Estimates, from a fitted model

# ML-estimated C_44 [GPa]; ML-estimated enthalpy of formation [eV/atom]; ML-estimated bulk modulus [GPa]; ML-estimated thermal conductivity [W/(m K)]; ML-estimated Debye temperature [kelvins]
Pd0.95Rh0.05 = 76 0.01 193 57 279
Cr0.9Fe0.1 = 104 0.07 184 13.4 571
Gd0.1Sm1.9Ni1.93Cd = 32.0 -0.36 69 13.9 221
Ag12Gd = 33.4 -0.06 94 70 202
Fe0.83Si0.17 (Fm-3m) = 97 -0.17 163 22.3 447
arsine = 2.87 0.13 5.8 5.4 185
Y3Si = 36.5 -0.55 57 2.29 296
P5Si3 = 69 -0.24 101 19.8 556
Sn0.73Mo0.27 = 48.3 -0.05 99 4.39 255